ML estimates for materials that may not exist (not simulated directly)

Mg3Cr3O4(BO3)2 in Immm; ML-r2SCAN+U; average electron effective mass: 3.2 m0